About these data: all values are estimated by a machine-learned model of the named method and are neither calculated nor measured. Some random noise has been added.

The association energy (energy released on pairing, with all species neutral) for interstitial Co paired with one Zn atom in an interstitial position at nearest-neighbour distance in 4H-SiC, according to surrogate HSE06, is 1.8 eV.
[surrogate HSE06] The association energy (energy released on pairing, with all species neutral) for BN (P63/mmc) with an extra Zn atom between lattice sites sitting right next to the O-on-N substitution is 2.11 eV.
Our surrogate HSE06 estimate of the pairwise binding energy for Sb at a site normally held by As in the first coordination shell of one Re atom in place of a host B atom in BAs (F-43m) (remark: all defects neutral) is -0.30 eV.
Applied to a defect pair in monolayer WSe2 with the Zr_W substitutional defect next to the Mg_W substitutional defect, surrogate HSE06 gives the binding energy (energy released when two neutral defects form a neutral pair) as about 1.0 eV.
With exchange and correlation described by surrogate HSE06, the defect-pair binding energy for In2O3 with substitutional Ag on the In site sitting right next to interstitial S (remark: all defects neutral) is 2.2 eV.
Checked the surrogate HSE06 pairwise binding energy for the H_i defect as a nearest neighbour of an extra Na atom between lattice sites in GaP (F-43m) (remark: all defects neutral) and got 1.0 eV.
Here the defect-pair binding energy (all species neutral, positive for attraction) for one Mo atom in place of a host Cu atom next to substitutional S on the O site in cuprite Cu2O is given by surrogate HSE06 as about 0.1 eV.
The predicted defect-defect binding energy for Li at a site normally held by Hf paired with Li occupying one Hf site at nearest-neighbour distance in polar orthorhombic HfO2 (remark: all defects neutral), using surrogate HSE06, is about 0.26 eV.
As for Au on the In sublattice and a single B interstitial on neighbouring sites in In2O3, the complex binding energy (sum of the two neutral formation energies minus that of the neutral pair) with surrogate HSE06 comes out at 2.94 eV.
Q: What is the surrogate HSE06 defect-defect binding energy for a single Pd atom replacing Zn immediately neighbouring one As atom in place of a host Zn atom in ZnO (remark: all defects neutral)? A: about 2.0 eV.
Note that the surrogate HSE06 pair binding energy (energy of the isolated neutral defects minus that of the neutral pair) for Mo at a site normally held by Si next to the Fe_Si substitutional defect in 4H-SiC is 1.19 eV.
